Machine-learning estimates for possibly hypothetical materials

1. Tm4Zr3O12 (P-1, No. 2): ML-r²SCAN+rVV10 cohesive energy per atom with spin-orbit coupling (SOC) 7.50 eV atom⁻¹
2. ordered BaTe0.2Se0.8 (C2/m, No. 12): ML-r²SCAN+rVV10 cohesive energy per atom with spin-orbit coupling (SOC) 4.69 eV atom⁻¹
3. Mg3RhPt2In3 (P-62m): ML-DFT-r2SCAN cohesive energy per atom with spin-orbit coupling (SOC) 3.62 eV atom⁻¹
4. Mg3Ti5Nb10Al2 (I4/m, No. 87): ML-DFT-r2SCAN cohesive energy per atom with spin-orbit coupling (SOC) 5.00 eV atom⁻¹
5. AgV4O10 (Cm, No. 8): ML-DFT-r2SCAN cohesive energy per atom with spin-orbit coupling (SOC) 5.56 eV atom⁻¹
6. Ge6PdRu9 (P-6, No. 174): ML-DFT-r2SCAN cohesive energy per atom with spin-orbit coupling (SOC) 5.22 eV atom⁻¹
7. Hf2ZrNiCu2Ti3 (Amm2, No. 38): ML-DFT-r2SCAN cohesive energy per atom with spin-orbit coupling (SOC) 5.06 eV atom⁻¹
8. IrInSn (F-43m): ML-DFT-r2SCAN cohesive energy per atom with spin-orbit coupling (SOC) 4.16 eV atom⁻¹
9. La2Pd3SiP4 (P-4m2, No. 115): ML-DFT-r2SCAN cohesive energy per atom with spin-orbit coupling (SOC) 4.83 eV atom⁻¹
10. FMg (Pm-3m, No. 221): ML-DFT-r2SCAN cohesive energy per atom with spin-orbit coupling (SOC) 3.94 eV atom⁻¹
11. C30H26N12S2 (P-1): ML-r²SCAN+rVV10 cohesive energy per atom with spin-orbit coupling (SOC) 4.98 eV atom⁻¹
12. Ca2Ti3Co9Ge8 (P1, No. 1): ML-DFT-r2SCAN cohesive energy per atom with spin-orbit coupling (SOC) 4.50 eV atom⁻¹
13. Pd5Li4Mn (P4/mmm, No. 123): ML-DFT-r2SCAN cohesive energy per atom with spin-orbit coupling (SOC) 3.55 eV atom⁻¹
14. MgRh2PtSb (P4/mmm, No. 123): ML-DFT-r2SCAN cohesive energy per atom with spin-orbit coupling (SOC) 4.43 eV atom⁻¹
15. CoRu2Si3 (P4/nbm, No. 125): ML-DFT-r2SCAN cohesive energy per atom with spin-orbit coupling (SOC) 5.64 eV atom⁻¹
16. Cd3PCl3 (P-3m1, No. 164): ML-r²SCAN+rVV10 cohesive energy per atom with spin-orbit coupling (SOC) 2.57 eV atom⁻¹